Surrogate-model predictions

Compound & Symmetry & System & Functional & Remark & Result \\
\hline
4H-SiC & - & first-neighbour pair formed by a single O atom replacing C and one Fe atom in an interstitial position & estimated HSE06 & - & binding energy (positive if they attract) (O_C(0) + Fe_i(0) → O_C–Fe_i(0)) 1.35 eV \\
hexagonal GaN & - & Al_Ga-O_i pair & surrogate HSE06 & shallow levels aren't counted & +1/0 ionization level above the VBM 0.35 eV \\
β-Ga2O3 & C2/m & one Na atom in place of a host Ga atom directly beside the Cl interstitial & estimated HSE06 & - & neutral complex dissociation energy 3 eV \\
m-ZrO2 & - & Nb_Zr-Se_O pair & ML-estimated HSE06 & shallow levels aren't counted & +5/+3 level below the conduction band minimum 4.47 eV \\
monoclinic HfO2 & - & B_Hf-Ti_Hf complex & ML-estimated HSE06 & - & binding energy in the neutral charge state 0.32 eV \\
theta-Al2O3 & C2/m & Ti_Al substitution beside Mg substituting for Al & ML-HSE06 & shallow levels aren't counted & transition level above valence band (0/-1) 4.24 eV \\
diamond cubic Si & - & nearest-neighbour pair of the Na_i defect and a single Re atom replacing Si & ML-estimated HSE06 & shallow levels aren't counted & energy of the +2/+1 transition above the valence band top 0.61 eV \\
BN & F-43m & +3 state of Lu on interstitial sites, zinc-blende & ML-predicted HSE06 & - & kinetic barrier to long-range diffusion 2.84 eV \\
α-quartz SiO2 & - & B_Si-Zn_Si pair & ML-estimated HSE06 & - & reaction energy gain for B_Si(0) + Zn_Si(+1) → B_Si–Zn_Si(+1) 1.23 eV \\